Estimates, from a fitted model

For each compound: ML-estimated bulk modulus [GPa]; ML-estimated thermal conductivity [W/m·K]; ML-estimated volume per atom [Å³]; ML-estimated Debye temperature θ_D [K]; ML-estimated shear modulus [gigapascals]
K<sub>9</sub>BN<sub>4</sub>: 25, 1.6, 25.1, 231, 8.9
samarium dysprosium oxide (SmDyO<sub>3</sub>): 150, 2.1, 14.45, 399, 73
copper iridium oxide (Cu<sub>3</sub>Ir<sub>4</sub>O<sub>12</sub>): 220, 7.7, 10.63, 368, 63
holmium vanadium sulfide (HoVS<sub>4</sub>): 61, 2.3, 21.7, 268, 23.2
ErCr<sub>2</sub>Ge<sub>2</sub>C: 130, 5.4, 14.43, 393, 75
S<sub>2</sub>NiC: 40, 5.8, 16.14, 299, 24.4
F7LiMg2Sr: 73, 2.4, 11.94, 464, 36.7
yttrium iron arsenide (YFe<sub>4</sub>As<sub>12</sub>): 120, 3.2, 16.68, 425, 87
NaPrSe2: 38, 2.3, 27.3, 237, 23.4
Ca<sub>2.82</sub>Co<sub>0.18</sub>BO<sub>3</sub>As: 63, 3.0, 16.67, 411, 39.3
K<sub>2</sub>In<sub>2</sub>CuSi<sub>4</sub>O<sub>13</sub>: 100, 3.2, 13.21, 473, 43.4
calcium selenide (CaSe<sub>2</sub>): 51, 2.1, 25.4, 267, 26.3
tetragonal dysprosium antimonide (Dy<sub>2</sub>Sb) (space group I4/mmm): 69, 7.6, 27.3, 233, 37.9
orthorhombic sodium manganese oxide (NaMnO<sub>4</sub>) (space group Pnma): 24, 2.6, 14.11, 287, 11.9
PO<sub>2</sub>F: 15, 3.3, 14.11, 273, 10.7
Rb-In compound Rb<sub>0.85</sub>In<sub>0.15</sub>: 3.5, 14, 76.1, 69.1, 1.29
Te6As: 24, 5.0, 32.2, 151, 13.8
calcium iron oxide (CaFe<sub>4</sub>O<sub>7</sub>): 160, 5.6, 11.23, 522, 60
K<sub>4</sub>Mn<sub>6</sub>Al<sub>6</sub>Co<sub>2</sub>O<sub>25</sub>: 76, 3.0, 13.46, 442, 37.1
V<sub>0.92</sub>P<sub>0.08</sub>O<sub>0.99</sub>: 190, 6.4, 9.80, 616, 95
ordered SnS<sub>0.5</sub>Te<sub>0.5</sub>: 35, 0.8, 28.0, 182, 16.4
BLaMo: 100, 10, 18.62, 280, 46.6
rubidium gallium bromide (RbGaBr<sub>4</sub>): 11, 0.54, 35.6, 124, 5.4
barium nickel oxide (Ba<sub>4</sub>NiO<sub>6</sub>): 80, 1.3, 16.94, 296, 39.1
YSbCu: 73, 4.6, 21.8, 312, 47.7
V<sub>0.97</sub>P<sub>0.1</sub>Sb<sub>1.9</sub>: 90, 3.1, 20.0, 277, 46.1
magnesium rhenium oxide (Mg<sub>3</sub>ReO<sub>6</sub>): 150, 4.7, 10.39, 559, 74
LiNdICl<sub>3</sub>: 28, 0.71, 27.1, 196, 12.0
Mo2AsGa: 180, 12, 15.63, 398, 92
rubidium aluminum chloride (RbAlCl<sub>4</sub>): 11, 0.77, 30.5, 166, 5.5
Ir-Pt compound IrPt<sub>4</sub>: 280, 46, 14.86, 251, 81
niobium oxide (Nb<sub>2</sub>O): 230, 25, 14.04, 454, 105